Values estimated by a neural network:

Formula  Functional  Remark  Work of separation W$_{sep}$ [J/m^2]
tetragonal Pa(110)/trigonal CaMg$_2$As$_2$(10-11) stack  ML-r²SCAN+rVV10  this method failed a lab check  1.10